TaRuNdO$_{6}$ in P4$_{2}$nm; ML-DFT (r2SCAN); vibrational free energy (100 K) 62.9 meV/atom
In$_{2}$B in Cmcm; ML-DFT (r2SCAN); vibrational free energy (100 K) 34.2 meV/atom
YGe in I4$_{1}$md; ML-DFT (r2SCAN); vibrational free energy (100 K) 22.9 meV/atom
PbMo$_{4}$Ni$_{7}$Mg$_{24}$O$_{43}$ in C222$_{1}$; ML-r2SCAN+U; vibrational free energy (100 K) 69.4 meV/atom
Ag$_{15}$GaAl$_{2}$S$_{12}$ in P2$_{1}$2$_{1}$2$_{1}$; ML-r2SCAN+rVV10; vibrational free energy (100 K) 22.2 meV/atom
ZnNdPO in R$\bar{3}$m; ML-DFT (r2SCAN); vibrational free energy (100 K) 40.5 meV/atom
CsSn2PPdSe3S5 in P21/c; ML-r2SCAN+rVV10; vibrational free energy (100 K) 27.7 meV/atom
SnLa$_{2}$O$_{2}$Te$_{2}$ in Cmc2$_{1}$; ML-DFT (r2SCAN); vibrational free energy (100 K) 24.6 meV/atom
La$_{4}$As$_{2}$Te$_{2}$Se in C2/m; ML-r2SCAN+rVV10; vibrational free energy (100 K) 13.4 meV/atom
BaSrZnS3 in Pnma; ML-r2SCAN+rVV10; vibrational free energy (100 K) 26.6 meV/atom
In$_{11}$O$_{12}$ in P$\bar{1}$; ML-r2SCAN+U; vibrational free energy (100 K) 47.1 meV/atom
K4Rb2Be3Sn3Te12 in P21212; ML-r2SCAN+rVV10; vibrational free energy (100 K) 15.3 meV/atom
EuSnP3Au in Pmm2; ML-DFT (r2SCAN); vibrational free energy (100 K) 27.6 meV/atom
Cr$_{2}$TaCa$_{3}$S in R$\bar{3}$m; ML-DFT (r2SCAN); vibrational free energy (100 K) 27.6 meV/atom
Ba4EuSnSb2As2 in P1; ML-r2SCAN+rVV10; vibrational free energy (100 K) 6.6 meV/atom
Li$_{3}$SiTe$_{3}$ in P$\bar{3}$1m; ML-DFT (r2SCAN); vibrational free energy (100 K) 28.5 meV/atom
Tl$_{2}$KRbTe$_{4}$ in I422; ML-r2SCAN+rVV10; vibrational free energy (100 K) 1.3 meV/atom
SmNd$_{2}$Cs$_{3}$Te$_{6}$ in C2/m; ML-r2SCAN+rVV10; vibrational free energy (100 K) 4.1 meV/atom
AlSr$_{2}$SbO$_{6}$ in P1; ML-DFT (r2SCAN); vibrational free energy (100 K) 63.5 meV/atom
AgLiP$_{2}$S$_{6}$ in C2/m; ML-r2SCAN+rVV10; vibrational free energy (100 K) 42.9 meV/atom
PaBa$_{2}$P$_{3}$ in C2/m; ML-DFT (r2SCAN); vibrational free energy (100 K) 22.6 meV/atom
SnNi$_{2}$ in I4/mmm; ML-DFT (r2SCAN); vibrational free energy (100 K) 25.0 meV/atom
Be$_{2}$SrAs$_{2}$ in Pnma; ML-DFT (r2SCAN); vibrational free energy (100 K) 45.6 meV/atom
HoGa31O48 in P1; ML-DFT (r2SCAN); vibrational free energy (100 K) 71.1 meV/atom
BaCeTi2IrO10 in P312; ML-DFT (r2SCAN); vibrational free energy (100 K) 61.4 meV/atom
YAgTePbS4 in P-1; ML-DFT (r2SCAN); vibrational free energy (100 K) 20.8 meV/atom
NiBa in Pnma; ML-DFT (r2SCAN); vibrational free energy (100 K) 7.6 meV/atom
In$_{8}$N$_{5}$ in Pmc2$_{1}$; ML-DFT (r2SCAN); vibrational free energy (100 K) 38.0 meV/atom
Mg$_{4}$TeSe$_{3}$ in R3m; ML-r2SCAN+rVV10; vibrational free energy (100 K) 28.9 meV/atom
Zn$_{3}$Be$_{6}$Sc$_{2}$BaTe$_{13}$ in Cmm2; ML-r2SCAN+rVV10; vibrational free energy (100 K) 28.5 meV/atom
Ni$_{2}$Ga in I4/mmm; ML-DFT (r2SCAN); vibrational free energy (100 K) 31.9 meV/atom
Ba4MnO6 in R-3c; ML-r2SCAN+U; vibrational free energy (100 K) 42.9 meV/atom